Estimated by a model fitted to DFT

{"compound": "monoclinic HfO2", "system": "interstitial F next to interstitial Li", "method": "ML-predicted HSE06", "fixed-charge binding energy (q = -2) [eV]": 0.16}
{"compound": "SiC", "system": "interstitial Cr atoms with charge +2, 3C", "method": "estimated r2SCAN", "migration barrier [eV]": 3.21}
{"compound": "ZrO2", "system": "As in interstitial configuration with charge +3, monoclinic", "method": "ML-estimated HSE06", "migration barrier [eV]": 3.03}